Neither calculated nor measured, every value below is a machine-learned model's estimate of what the named method would find. Some random noise has been added.

The ML-estimated HSE06 data give the pairing energy (isolated neutral defects minus neutral pair, positive if bound) for the nearest-neighbour configuration of the Ni_i defect and an extra Al atom between lattice sites in germanium as 1.0 eV.
Our ML-estimated HSE06 estimate of the association energy (energy released on pairing, with all species neutral) for BN (P63/mmc) with Al substituting for B sitting right next to the S_i defect is 1.92 eV.
Using ML-estimated HSE06, we find that the complex binding energy (sum of the two neutral formation energies minus that of the neutral pair) for the nearest-neighbour pair of N at a site normally held by Si and Sn occupying one Ge site in SiGe, ordered as zinc blende (the real alloy is random) is 1.0 eV.
Next is silicon containing a single C interstitial attached to the S2V cluster, where ML-estimated HSE06 puts the attachment energy (one extra neutral interstitial joining a neutral cluster, positive if bound) at about 2.53 eV.
At the ML-estimated HSE06 level, the pair binding strength (energy by which the neutral pair lies below its separate neutral constituents) for a single W interstitial as a nearest neighbour of H at a site normally held by O in Cu2O (Pn-3m) is 0.79 eV.
With exchange and correlation described by ML-estimated r2SCAN, the segregation energy per dopant atom for the Ag interstitial where Sr meets Si(001) (remark: an idealized interface) is -2.9 eV.
The predicted relaxed separation work for the Co(0001)/Ti-ended Ti5Si3(0001) (Mn5Si3 structure) stack with Cl at a dose of 1.3e15 cm^-2 between the layers (remark: this method has passed no lab check, and failed one on pairs that react), using ML-estimated r2SCAN+rVV10, is 1.19 J/m2.
ML-estimated HSE06 | wurtzite GaN with substitutional Sc on the Ga site sitting right next to an extra Cr atom between lattice sites | defect-pair binding energy (all species neutral, positive for attraction) | about 1.0 eV
The segregation energy (final minus initial energy as the dopant leaves the semiconductor interior for the best interface site) that ML-estimated r2SCAN assigns to an interface between Cu and Si(111) containing the N_i defect (remark: an idealized interface) is about -1.3 eV.
For CuAu(101) on C54-type TiSi2(111) with Mg at an areal density of 3.0 nm^-2 where the two meet (remark: not checked against measurements), ML-estimated r2SCAN gives the work of separation after relaxation as 1.8 J/m².
The value we adopt for the ML-estimated HSE06 neutral-state binding energy of the 1NN complex of an extra F atom between lattice sites with Ba substituting for Ge in SiGe (F-43m) is 2.2 eV.
For Se occupying one Ge site placed at the FeGe-on-Ge(001) interface (remark: an idealized interface), the ML-estimated r2SCAN bulk-to-interface segregation energy is -2.4 eV.
